Values estimated by a neural network for real and hypothetical materials:

We ran ML-r2SCAN on monoclinic Mg2ZrTa3N6 (space group No. 12) and found that its density is 9.9 g/cm³.
When monoclinic BiSb3S6 (space group No. 11) is calculated with ML-r2SCAN, the density is 4.96 g/cm³.
We ran ML-r²SCAN+rVV10 on monoclinic LiCaBi7PdRh (space group No. 10) and found that its density is 9.7 g/cm³.
When monoclinic CaAgNiReO6 (space group No. 4) is calculated with ML-r²SCAN+U, the density is 6.96 g/cm³.
We ran ML-r2SCAN on orthorhombic Lu2Sc2Ti2Ga3N3 (space group No. 36) and found that its density is 7.10 g/cm³.
When Pr2Co2TiC (space group Immm) is calculated with ML-r2SCAN, the density is 6.66 g/cm³.
When monoclinic Ba2MgCu2 (space group No. 6) is calculated with ML-r2SCAN, the density is 4.53 g/cm³.
When rhombohedral Ca3Te2O9 (space group No. 167) is calculated with ML-HSE06, the density is 4.62 g/cm³.